Rough figures, taken from calculations and perturbed at random

Within approximate HSE06, a nearest-neighbor Mg_Ga–N_O pair in monoclinic Ga2O3 is found to have an E_bind (energy released on pairing) for (Mg_Ga–N_O)⁰ from Mg_Ga⁻ + N_O⁺ of 0.59 eV.
Within approximate HSE06, a nearest-neighbor C_B–V_N pair in h-BN (remark: C_B–v_N can rearrange into a lower defect) is found to have an E_bind (energy released on pairing) for (C_B–V_N)²⁺ from C_B⁺ + V_N⁺ of -1.6 eV.
Cl on C's site next to interstitial H in 4H-SiC (P63mc) was studied in approximate HSE06, where its E_bind (energy released on pairing) for Fermi level at the conduction band minimum equals 0.46 eV.
A nearest-neighbor Al_Si–Y_Zr pair in zircon-type ZrSiO4 was studied in approximate HSE06, where its E_bind (energy released on pairing) for Fermi level at the host's own trapped electron's level equals 0.1 eV.
A nearest-neighbor H_i–H_i pair in cubic BAs was studied in approximate HSE06, where its E_bind (energy released on pairing) for (H_i–H_i)⁰ from H_i⁰ + H_i⁰ equals 1.77 eV.
A nearest-neighbor C_O–Zr_Si pair in low quartz (SiO2) was studied in approximate HSE06, where its E_bind (energy released on pairing) for (C_O–Zr_Si)⁰ from C_O⁰ + Zr_Si⁰ equals -0.99 eV.
Within approximate HSE06, a nearest-neighbor As_Ga–C_As pair in As1 Ga1 is found to have an E_bind (energy released on pairing) for (As_Ga–C_As)⁰ from As_Ga⁺ + C_As⁻ of 0.12 eV.
Within approximate HSE06, a nearest-neighbor Si_C–Si_C pair in C (Fd-3m) is found to have an E_bind (energy released on pairing) for Fermi level at the conduction band minimum of -2.49 eV.
A nearest-neighbor Y_Al–H_i pair in Al1 N1 was studied in approximate HSE06, where its E_bind (energy released on pairing) for Fermi level at the valence band maximum equals 0.91 eV.
A nearest-neighbor Se_Si–Te_Si pair in Si was studied in approximate HSE06, where its E_bind (energy released on pairing) for neutral defects equals 1.53 eV.
Cd on In's site next to Sn on In's site in zinc-blende InP (F-43m) was studied in approximate HSE06, where its E_bind (energy released on pairing) for neutral defects equals 1.9 eV.
A nearest-neighbor Lu_Hf–Ti_Hf pair in monoclinic HfO2 was studied in approximate HSE06, where its E_bind (energy released on pairing) for (Lu_Hf–Ti_Hf)⁺ from Lu_Hf⁰ + Ti_Hf⁺ equals 0.04 eV.
C on Si's site next to Ge on Si's site in beta-Si3N4 (P63/m) was studied in approximate HSE06, where its E_bind (energy released on pairing) for Fermi level at the valence band maximum equals -0.15 eV.
Within approximate HSE06, a nearest-neighbor Mo_In–Sn_In pair in bixbyite In2O3 (Ia-3) is found to have an E_bind (energy released on pairing) for neutral defects of -0.22 eV.
Within approximate HSE06, Zn on Sn's site next to a vacancy of O in rutile SnO2 (P42/mnm) is found to have an E_bind (energy released on pairing) for (Zn_Sn–V_O)⁰ from Zn_Sn²⁻ + V_O²⁺ of 2.72 eV.
Within approximate HSE06, F on N's site next to Mn on Ga's site in wurtzite GaN (P63mc) is found to have an E_bind (energy released on pairing) for (F_N–Mn_Ga)²⁺ from F_N²⁺ + Mn_Ga⁰ of 0.64 eV.
Within approximate HSE06, a nearest-neighbor P_Te–V_Cd pair in Cd1 Te1 (remark: the host may rearrange around P_Te–v_Cd(-1); P_Te–v_Cd can rearrange into a lower defect) is found to have an E_bind (energy released on pairing) for Fermi level in the middle of the gap of -0.05 eV.
A nearest-neighbor F_O–O_i pair in cubic Y2O3 was studied in approximate HSE06 (remark: the host may rearrange around F_O–O_i(+2)), where its E_bind (energy released on pairing) for (F_O–O_i)²⁺ from F_O⁺ + O_i⁺ equals 0.18 eV.
Within approximate HSE06, C on Si's site next to P on Si's site in zinc-blende SiGe (F-43m) (an ordered alloy) (remark: C_Si–P_Si(+1) can rearrange into a lower defect; C_Si(0) can rearrange into a lower defect; P_Si(+1) can rearrange into a lower defect) is found to have an E_bind (energy released on pairing) for neutral defects of -0.27 eV.
Cl on O's site next to Nb on Zr's site in monoclinic ZrO2 (P21/c) was studied in approximate HSE06, where its E_bind (energy released on pairing) for (Cl_O–Nb_Zr)⁺ from Cl_O⁺ + Nb_Zr⁰ equals -0.17 eV.
A nearest-neighbor Y_Ca–H_i pair in fluorite CaF2 was studied in approximate HSE06 (remark: the host may rearrange around Y_Ca–H_i(-2); the host may rearrange around Y_Ca(-1)), where its E_bind (energy released on pairing) for Fermi level at the conduction band minimum equals -0.05 eV.
Within approximate HSE06, a nearest-neighbor Y_Hf–H_i pair in Hf1 O4 Si1 (I4_1/amd) is found to have an E_bind (energy released on pairing) for (Y_Hf–H_i)⁰ from Y_Hf⁻ + H_i⁺ of 0.58 eV.
Within approximate HSE06, a nearest-neighbor Ca_Al–La_Al pair in alpha-Al2O3 is found to have an E_bind (energy released on pairing) for neutral defects of 0.86 eV.
Within approximate HSE06, a nearest-neighbor Mg_Zn–Sn_Ga pair in Ga1 In1 O4 Zn1 (P2/m) (compositionally ordered alloy) is found to have an E_bind (energy released on pairing) for (Mg_Zn–Sn_Ga)⁺ from Mg_Zn⁰ + Sn_Ga⁺ of 0.09 eV.